Predictions of a model fitted to DFT for possibly hypothetical materials (not first-principles results)

Task: estimate the ML-r2SCAN result for the (100) surface of Na3ZrBe2In3F14 (Cc).
Answer: estimated electronic band gap of the surface 3.1 eV

Task: estimate the ML-r2SCAN result for HfAs4Sb (F-43m).
Answer: bulk modulus 76 GPa

Task: estimate the ML-r2SCAN+rVV10 result for ScFS3 (P-31m).
Answer: largest phonon band gap 52 1/cm

Task: estimate the ML-r2SCAN result for Ni5Pd4 (C2/m).
Answer: electrical resistivity times electron mean free path (ρ·λ) for transport along the best axis 8 ×10⁻¹⁶ Ω m²

Task: estimate the ML-r2SCAN result for Sc12Si6NiIr2Ru7 (Amm2).
Answer: 633 nm reflectance 51 %

Task: estimate the ML-r2SCAN result for LaSrAlSi (Amm2).
Answer: 550 nm reflectance 45 %

Q: What does ML-r2SCAN give for Ca12Ac4AgRh (Fm-3m)?
A: The stiffness coefficient c44 is 14 GPa.

Task: estimate the ML-r2SCAN result for Mg3Al13Ag3Au2 (Pmma).
Answer: ε_2 at 1.5 eV excluding the intraband (Drude) term 40

Task: estimate the ML-r2SCAN result for ZrTi18In7Fe19 (R-3m).
Answer: estimated band gap including spin-orbit coupling 0.0 eV

Q: What does ML-r2SCAN give for YGeS3 (P21/c)?
A: The estimated volume deformation potential of the band gap a_V is 1.0 eV.

Q: What does ML-r2SCAN give for Hf3Rh4Si4 (Immm) (remark: probably metallic, and in good metals electrons carry most of the heat)?
A: The glass limit of κ_lat is 1.1 W m⁻¹ K⁻¹.

Task: estimate the ML-r2SCAN+rVV10 result for SD-Li2PO2N.
Answer: estimated band gap including spin-orbit coupling 6.1 eV